Estimates, from a fitted model

Columns: ML-estimated band-gap energy [eV]; ML-estimated modulus of elasticity [GPa]
Cu1.1Ag0.9ZnSnS4: 1.55, 66
MgCaSrP2: 1.97, 80
Ge0.04Si0.96 (space group Fd-3m): 1.08, 150
Pd6EuNaO8 (space group Pm-3): 0.36, 150
K4ZnP1.9Se0.1: 1.63, 21
Cd0.91Mg0.09Cu2SnSe4: 0.95, 56
Ag2EuGeSe4: 1.76, 39
K6PS5Br: 3.28, 21
K2Ba0.96Sr0.04Cr2O8: 2.70, 48
AgTaH6: 2.78, 58
Ca3Ga2P4: 1.64, 90
SnRbAs: 0.59, 39
Tm0.8AlGa0.2CuSe3.5: 1.91, 63
Cs3SbBiCl9: 2.81, 20
Bi1.5Sb0.5Te0.9Se2.1: 0.21, 52
Rb0.1K0.9I: 5.84, 15